The following values are all machine-learning estimates of the named functional's results, rather than calculations or measurements. Some random noise has been added.

ML-HSE06 binding energy for SiGe, ordered as zinc blende (the real alloy is random) containing the Mg_Ge substitutional defect and an interstitial B atom as nearest neighbours (remark: all defects neutral): 4.1 eV.
The ML-r2SCAN prediction for the segregation energy per dopant atom of S at an interstitial site at the interface that Si(111) forms with ReSi (remark: an idealized interface) is -1.55 eV.
Next is an extra Pd atom between lattice sites at the plane of contact between Pd and Ge(001) (remark: an idealized interface), where ML-r2SCAN puts the interface segregation energy (lowest-energy interface site minus semiconductor bulk site) at -1.5 eV.
[ML-r2SCAN] The work of adhesion (energy per area to part the interface into relaxed surfaces, leaving the impurity where the energy is lower) for a film of Au(001) on HfO2(-111) (baddeleyite structure) with Cr at an areal density of 6.9 nm^-2 at the interface (remark: not checked against measurements) is 1.1 J/m2.
In ML-HSE06, the defect-defect binding energy associated with a single F atom replacing Mo immediately neighbouring the Si-on-Te substitution in monolayer MoTe2 (remark: all defects neutral) is 3.27 eV.
We report the ML-r2SCAN work of adhesion (energy per area to part the interface into relaxed surfaces, leaving the impurity where the energy is lower) for Au(111)/α-MoB-type WB(112) with 7.8 atoms/nm² of S between film and substrate (remark: not checked against measurements) as about 0.2 J/m2.
Result for Sb occupying one Ge site at the interface of Ge(001) with an overlayer of CaGe (remark: an idealized interface), ML-r2SCAN level, minimum segregation energy (interface minus semiconductor interior, at the most favourable site): -1.2 eV.
In the case of one B atom in an interstitial position and Be occupying one Ga site in adjacent positions in the GaAs lattice, the pair binding energy (neutral charge states, negative if unbound) from ML-HSE06 is 2.03 eV.
The ML-HSE06 functional places the pair binding energy for a pair of adjacent defects in GaN comprising Bi occupying one Ga site and one O atom in place of a host N atom (remark: all defects neutral) at 1.61 eV.
ML-r2SCAN+rVV10 | Al(111) bonded to HfSi2(111) (C49 structure) with 0.62 ML of O in between (remark: this method has passed no lab check, and failed one on pairs that react) | interfacial work of separation | 1.7 J/m²
Method: ML-HSE06; property: pairwise binding energy; structure: the Si-on-O substitution next to substitutional C on the O site in TiO2 (I41/amd) (remark: all defects neutral); value: 1.67 eV.
For the pairwise binding energy of a pair of adjacent defects in germanium comprising substitutional N and the Hf_i defect (remark: all defects neutral), ML-HSE06 yields about 2.5 eV.
If ML-HSE06 is used for F at an interstitial site and one Ti atom in an interstitial position in adjacent positions in the rutile GeO2 lattice (remark: all defects neutral), the resulting pairwise binding energy is 5.01 eV.
The relaxed adhesion energy (work per area to split the interface, minimized over which surface keeps the impurity) that ML-r2SCAN assigns to the Sb(0001)/Re-ended ReB2(0001) (rhenium diboride structure) interface with C impurities at 1.4e15 cm⁻² (remark: not checked against measurements) is 0.5 J/m².
Within ML-r2SCAN, the segregation energy (final minus initial energy as the dopant leaves the semiconductor interior for the best interface site) for the PtGe2 (CaCl2 type)/Ge(001) interface with Te on a host lattice site (remark: an idealized interface) comes to -2.7 eV.
Density functional theory with ML-r2SCAN puts the relaxed adhesion energy (work per area to split the interface, minimized over which surface keeps the impurity) for a layer of Pt(001) on a substrate of RuO2(100) (rutile structure) with F at a dose of 1.1e15 cm^-2 sandwiched between them (remark: not checked against measurements) at 1.50 J/m².
Using ML-HSE06, we find that the pair stabilization energy (energy saved by combining two neutral defects into a neutral complex) for the nearest-neighbour pair of one Cr atom in place of a host Ga atom and the Al_i defect in wurtzite GaN is 0.5 eV.
